Estimates, from a fitted model

For each compound: ML-estimated fundamental gap [eV]; ML-estimated Debye temperature [kelvin]; ML-estimated static dielectric constant; ML-estimated heat of formation [eV per atom]; ML-estimated atomic volume [Å³/atom]
Fe0.9Lu0.1Te2: 0.23 269 29 -0.27 23
C3N5SnSr4: 2.9 280 11 -0.74 18.8
Zn0.9Cd0.1Se (F-43m): 2.5 262 9 -0.84 23
LaRbSiTe4: 1.8 139 11 -1.05 37
Br3Mn4P2: 2.2 207 10 -0.81 22
Cu1.6Ag0.4CdGeSe4: 1.2 223 12 -0.40 23
Li2.25Ag0.75PS4: 3.1 299 7.8 -0.87 19.7
Ge(AuTe)2: 0.35 145 20 -0.12 25
Sn0.9Si0.1S2: 2.4 225 13 -0.53 23
Li2Ag3Bi3Te6S: 0.29 150 49 -0.36 27
Br2Nd2O5S: 5.1 267 11 -2.70 17.5
CsPb2F1.56I3.44: 2.8 109 19 -1.37 35
In1.65Cu0.47Se2.53: 1.0 202 12 -0.58 27
BiErO8P2: 4.4 391 17 -2.65 13.0
AgHgKSnTe4: 0.68 130 18 -0.40 33
BRbSe2: 2.7 139 6.6 -0.74 30